These calculated values have been blurred a little, so none is exact

rhombohedral LaAlO3, Sr on La's site next to interstitial H
functional: approximate HSE06
transition level above valence band (0/-2): 4.34 eV

wurtzite GaN (space group P63mc), C on N's site
functional: approximate HSE06
transition level above valence band (0/-1): 0.62 eV

silicon, 1NN complex of B at a site normally held by Si with the S-on-Si substitution
functional: approximate HSE06
binding energy evaluated at the conduction band's bottom: -0.09 eV

bixbyite Y2O3, interstitial Na atoms carrying total charge +1
functional: approximate HSE06
rate-limiting migration barrier (in all three dimensions): 0.68 eV

wurtzite AlN, Fe_Al–V_Al pair [-3], unpaired electrons: 5
functional: approximate r2SCAN
hopping barrier for long-range diffusion (within the (0 0 1) plane): 1.93 eV

GaAs (space group F-43m), Y on the Ga site paired with a Ga vacancy, q = -3, zinc-blende
functional: approximate r2SCAN
migration barrier (in all three dimensions): 2.41 eV

TiO2 (space group P42/mnm), Ti-site Mg with an adjacent Ti vacancy in the -6 charge state, rutile
functional: approximate HSE06
remark: 1 of the search's elastic bands or relaxations gave no result, which could hide a lower path; The guest and the vacancy have formal charges of one sign, so they may repel, and be kept together only by the definition
migration barrier (in all three dimensions): 1.46 eV

BeO (space group P63mc), vacancy-mediated S diffusion, wurtzite, on O's site, paired with a vacancy of O, charge 0
functional: approximate HSE06
remark: At the highest saddle the closed shell isn't the lowest electronic state
migration barrier (within the (0 0 1) plane): 5.26 eV

zinc-blende InP, +2 state of Ti on interstitial sites, unpaired electrons: 2
functional: approximate HSE06
migration barrier (in all three dimensions): 1.39 eV

hafnon, HfSiO4, La on Hf's site next to a vacancy of O
functional: approximate HSE06
binding energy (positive if they attract) (between neutral defects): 3.78 eV

diamond, Sn atom at an interstitial site, q = 0, unpaired electrons: 2
functional: approximate r2SCAN
remark: If the spin changes on the way, to 0 unpaired electrons, the barrier in r2SCAN could be as low as 5.76 eV; If the spin changes on the way, to 0 unpaired electrons, the barrier in HSE06 could be as low as 5.79 eV; In r2SCAN, in the smaller cell, this record's own spin lies at only 5.92 eV at the highest saddle of the path with 0 unpaired electrons
hopping barrier for long-range diffusion (in all three dimensions): 6.97 eV

cubic BN, empty N lattice site with Be on the B sublattice as its nearest neighbour
functional: approximate HSE06
depth of the +2/+1 level below the CBM: 4.97 eV

alpha-Al2O3 (space group R-3c), complex of a N_O substitution and substitutional zinc on the aluminum sublattice
functional: approximate HSE06
binding energy (positive if they attract) (N_O(0) + Zn_Al(-1) → N_O–Zn_Al(-1)): -0.25 eV

monoclinic HfO2, complex of Sn on the Hf site and a Sr_Hf substitution
functional: approximate HSE06
remark: some electrons of Sn_Hf–Sr_Hf(-4) may be the host's own
energy gain upon Sn_Hf(-2) + Sr_Hf(-2) → Sn_Hf–Sr_Hf(-4): -0.93 eV

4H-SiC (space group P63mc), nearest-neighbor pair of a V_C vacancy and substitutional Cl on the C sublattice
functional: approximate HSE06
binding energy for Cl_C(+3) + v_C(0) → Cl_C–v_C(+3): 1.78 eV

β-Ga2O3, Ti atom occupying a Ga site beside Be at a Ga site
functional: approximate HSE06
location of ε(+1/0) above the valence band edge: 1.21 eV